# Approximate values from a learned model for known or invented materials (not simulated directly)

ML-r²SCAN predicts that ScZr4Ag5 in P4/mmm has an elastic stiffness constant C44 of 56.9 GPa.
ML-r²SCAN predicts that La14ScFeSn5 in Cmcm has an elastic stiffness constant C44 of 22.9 GPa.
ML-r²SCAN predicts that Y3O4Cl in Cmcm has an elastic stiffness constant C44 of 21.6 GPa.
ML-r²SCAN predicts that La3Ir4Si2 in C2/m has an elastic stiffness constant C44 of 31.4 GPa.